Surrogate-model predictions for real and hypothetical materials (not calculations).

According to ML-r2SCAN, a Be$_3$Co gate electrode on a-HfO$_2$ (remark: a learned potential made the glass; this method failed a lab check) has an effective work function of 3.57 eV.
At the ML-r2SCAN level, a largely disordered NiTi gate electrode on a-ZrO$_2$ (remark: a learned potential made the glass; this method failed a lab check) shows an effective work function of 3.72 eV.
At the ML-r2SCAN level, a TiZr gate electrode on a-ZrO$_2$, with 4.5 O/nm² at the interface (remark: a learned potential made the glass; this method failed a lab check) shows an effective work function of 3.59 eV.
At the ML-r2SCAN level, largely disordered CaHf on amorphous HfO2 (remark: a learned potential made the glass; this method failed a lab check) shows an effective work function of 3.33 eV.